These calculated values have been blurred a little, so none is exact

monoclinic HfO2 (P21/c), F on O's site next to Nb on Hf's site; approximate HSE06 hybrid DFT (remark: some electrons of F_O–Nb_Hf(-3) may be the host's own); charge-state transition level (0/3-) referenced to the VBM 5.97 eV